{"formula": "non-crystalline Ta19Zn7.9Si5.9O67.2", "xc": "ML-r2SCAN+rVV10", "remark": "a learned potential made the glass", "E_form [eV/atom]": -2.78}